Pb deposited on O-terminated diamond(100) by ML-r²SCAN => interface energy -1.76 J/m²
PdCu3 deposited on GaAs(100) by ML-r²SCAN => interface energy 0.78 J/m²
PtSb deposited on Ga2AsSb(001) by ML-r²SCAN => interface energy 0.46 J/m²
Co2Si deposited on Si(110), with Sb segregation by ML-r²SCAN => interface energy 0.68 J/m²
CaGe deposited on SiGe(100) by ML-r²SCAN => interface energy 0.54 J/m²
Zr3Cu4Si2 on InP(001) by ML-r²SCAN => interface energy -0.09 J/m²
Nb4N5 deposited on BeTe(110) by ML-r²SCAN => interface energy 1.38 J/m²
Sm deposited on AlSb(001) by ML-r²SCAN => interface energy -2.08 J/m²
Pd5B2 deposited on Si(111) by ML-r²SCAN => interface energy -0.17 J/m²
LaPb3 deposited on Si(110) by ML-r²SCAN => interface energy 0.63 J/m²
RuO2 deposited on AlGaSb2(110) by ML-r²SCAN => interface energy -4.21 J/m²
FeCo2Si deposited on CdSe(0001) by ML-r²SCAN => interface energy 1.95 J/m²